Machine-learning estimates, not calculations

Calculations on Sc on Hf's site next to interstitial Cu in polar orthorhombic HfO2 with ML-predicted HSE06 yield a binding energy (positive if they attract) (between neutral defects) of 4.93 eV.